Neural-network predictions for materials that may not exist (not calculations).

We ran ML-r2SCAN+rVV10 with HSE06 band edges on fcc Cu(111)/orthorhombic MoO₃(100) (remark: this method failed a lab check) and found that its Schottky barrier Φ_p is 2.95 eV.
We ran ML-r2SCAN+rVV10 with HSE06 band edges on P4/mcc TaTe4(100) on C2/c ZrMo2O8(001) (remark: this method failed a lab check) and found that its Schottky barrier Φ_p is 3.66 eV.